Formula, Method, Remark, Electron barrier [eV]
I4/m Nb5Se4(100) on P213 RuSi(110), ML-r²SCAN+rVV10 with HSE06 band edges, this method failed a lab check, 0.41
fluorite-type RaF2(111) contacted by B2 YAg(110), ML-r²SCAN+rVV10 with HSE06 band edges, this method failed a lab check, 1.26